A fitted model's guesses for materials that may not exist (not first-principles results):

Q: What does ML-r2SCAN+rVV10 with HSE06 band edges give for orthorhombic AlInN2(010) [wurtzite (10-10)] on SiO2(101) (P41212), fit 3?
A: The conduction band step from SiO2 to AlInN2 is -2.72 eV.

Q: What does ML-r2SCAN+rVV10 with HSE06 band edges give for the S_i defect in SrGeS3 (Pnma) (defect formation energy minimized over growth conditions) (remark: further charges may be stable)?
A: The E_f(q = +1, E_F = E_VBM) is 0.78 eV.

Q: What does ML-r2SCAN+rVV10 shifted to the HSE06 gap give for C6H3ClP2O5 (P21)?
A: The static refractive index n(0) is 1.77.

Task: estimate the ML-DFT (r2SCAN) result for Ga2Bi3AuO9 (C2/m) (for T = 300 K).
Answer: median lifetime of heat-carrying phonons 6.1 ps

Task: estimate the ML-DFT (r2SCAN) result for Sr2BiSc3O8 (R3m).
Answer: vibrational free energy at 100 K 55.1 meV/atom

Q: What does ML-DFT (r2SCAN) give for RaTi(AsO4)2 (C2/m)?
A: The estimated minimum direct energy gap is 3.13 eV.

Q: What does ML-r2SCAN+U give for KCuRuCl6 (P312)?
A: The energy width of the spin-wave spectrum is 18.9 meV.

Task: estimate the ML-r2SCAN shifted to the HSE06 gap result for Li2TlTaO4 (I-42m).
Answer: optical birefringence at 589 nm 0.0184

Q: What does ML-DFT (r2SCAN) give for Ti5ScSb2 (I4/mcm)?
A: The formation energy with SOC is -0.46 eV/atom.

Task: estimate the ML-r2SCAN+rVV10 result for a hexagonal Ru(0001)/tetragonal Hf3Te2(001) junction.
Answer: shortest interfacial contact distance 2.60 Å

Task: estimate the ML-r2SCAN + spin-orbit coupling result for RbPb2IO6 (P21/c).
Answer: energy separation of the spin-split conduction bands 0.0 meV

Task: estimate the ML-DFT (r2SCAN) result for amorphous Al62Si23N8Cu7 (remark: a learned potential made the glass).
Answer: mean number of nearest neighbours 9.2